Actually the ML-estimated ε_∞ of Cd4Nb2O9 is 5.01.
Just to confirm, the room-temperature ML-estimated high-frequency dielectric constant of Ba2FeP12 is 8.